Surrogate-model predictions for real and hypothetical materials (not calculations):

an ML model of a dielectric-dependent hybrid+SOC run on β-AlGaO3/β-AlGa0.75In0.25O3 heterojunction, pseudomorphic on β-Al0.25In0.25Ga1.5O3(−201) (remark: this method failed a lab check) finished: valence-band edge of β-AlGaO3 above that of β-AlIn0.25Ga0.75O3 = -0.09 eV
ML-r2SCAN with HSE06's shift run on amorphous Sn53Si47 oxynitride with 47% N (remark: a learned potential made the glass; this method failed a lab check) finished: estimated Tauc optical gap = 2.84 eV
an ML model of a dielectric-dependent hybrid+SOC run on β-Ga1.25Al0.75O3/β-AlGa0.5In0.5O3 heterojunction, pseudomorphic on β-Ga2O3(010) (remark: this method failed a lab check) finished: valence-band edge of β-Al0.75Ga1.25O3 above that of β-AlIn0.5Ga0.5O3 = 0.07 eV
ML-r2SCAN+rVV10 with HSE06 band edges run on I4mm Pb2ZrTiO6(110) [perovskite (100)] on I-43m Li3NbO4(100) finished: valence-band edge of Pb2ZrTiO6 above that of Li3NbO4 = 1.45 eV
ML-DFT (r2SCAN) run on Sr2Pd3Au (#166) finished: estimated band-gap energy = 0.00 eV
ML-DFT (r2SCAN) run on ZrSnGe2 (001) surface (#63) finished: vacuum work function = 4.28 eV
ML-DFT (r2SCAN) run on Mg3Tc on amorphous HfO2 (remark: a learned potential made the glass; this method failed a lab check) finished: Φm,eff = 3.28 eV
ML-DFT (r2SCAN) run on CaPd4Pt2 (#139) finished: estimated band-gap energy = 0.00 eV
ML-DD-RSH-CAM run on SrCuTeF (#129), Li_Sr defect (remark: further charges may be stable) finished: ε(0/-) − Ev = 0.07 eV
ML-r2SCAN+U+rVV10 run on VIn2GeW4Br6Cl6 (Cm) finished: electron effective mass = 3.2 m0
ML-DFT (r2SCAN) run on film of largely disordered AuRu on a-HfO2, interfacial oxygen 7 nm⁻² (remark: a learned potential made the glass; this method failed a lab check) finished: Φm,eff = 6.06 eV
ML-r2SCAN and r2SCAN+rVV10 run on Y4N2Te3 (#62) finished: static dielectric constant κ = 17.5
ML-r2SCAN+rVV10 run on amorphous Zn54Si20Sn14Ga12 oxide (remark: a learned potential made the glass) finished: formation energy relative to the pure elements = -2.00 eV/atom
ML-r2SCAN+rVV10 with HSE06 band edges run on titanium diselenide (0001) [P-3m1]/palladium disulfide (001) [Pbca] interface (remark: this method failed a lab check) finished: n-SBH = 0.64 eV
ML-DFT (r2SCAN) run on Pd2TiSi (110) surface (#62) finished: vacuum work function = 4.59 eV
ML-r2SCAN on a learned potential's paths run on TiIrPt2 (P4/mmm), Pt migration by the interstitial mechanism, path: the easiest finished: Em = 0.81 eV
ML-DFT (r2SCAN) run on Pd5Al2Si (#55) finished: shear modulus = 48.6 GPa
ML-DFT (r2SCAN) run on Lu3Zn on amorphous ZrO2 with 2 O/nm² between them (remark: a learned potential made the glass) finished: unrelaxed work of separation = 4.91 J m-2
ML-r2SCAN+rVV10 run on Sc4N2Te3 (#12) finished: heat of formation = -1.67 eV/atom
ML-DFT (r2SCAN) run on Co13Fe3 (120) surface (#38) finished: E_surf = 2.61 J m-2
ML-hybrid DFT (HSE06) run on Sb3O4F (100) surface (#13), from the bulk band edges finished: ionization potential (IP) = 6.47 eV
ML-DFT (r2SCAN) run on hafnium (#191), dilute solid solution of phosphorus finished: ΔH_sol (elemental solute reference) = -0.86 eV
ML-r2SCAN+rVV10 run on CuPd(110) on a hafnium oxide (001) (baddeleyite type) substrate (remark: this method failed a lab check) finished: interfacial work of separation = 1.41 J m-2
ML-hybrid DFT (HSE06) run on NiO2 (P-3m1), interstitial H (remark: further charges may be stable) finished: ε(+/0) − Ev = 1.47 eV